Estimated by a model fitted to DFT

Formula; Symmetry; Case; Method; Defect-pair binding energy for B_Hf(0) + Na_i(+1) → B_Hf–Na_i(+1) [eV]
monoclinic HfO2; P21/c; B substituting for Hf next to a Na_i interstitial; estimated HSE06; 1.22